# Values estimated by a neural network for possibly hypothetical materials (not calculations)

Calculations on amorphous tungsten phosphorus zirconium oxynitride (P/(W+P+Zr) = 0.05, Zr/(W+P+Zr) = 0.03, N/(N+O) = 0.74) with ML-DFT-r2SCAN (remark: a learned potential made the glass) yield a static dielectric constant of 19.